{"compound": "Im-3m Cs(111) on P42/mnm V8N(110), fit 2", "method": "ML-r²SCAN+rVV10", "remark": "this method failed a lab check", "interfacial work of separation [J/m^2]": 1.00}
{"compound": "YGa", "space_group": "Pm-3m", "system": "Ga and Y on each other's sites, charge: 0", "method": "ML-r2SCAN", "energy cost of swapping two nearby atoms [eV]": 2.60}
{"compound": "BaLa₃UCl₅O₁₂", "space_group": "P3", "method": "ML-HSE06", "high-frequency dielectric constant": 3.47}
{"compound": "Sr₃Ge₂", "space_group": "P4₃2₁2", "system": "missing germanium atom, Δμ at the growth limit of lowest defect ΔHf", "method": "ML-r²SCAN with HSE06 band edges", "remark": "further charges may be stable", "ΔHf (EF = E_VBM + Eg/2) [eV]": 1.10}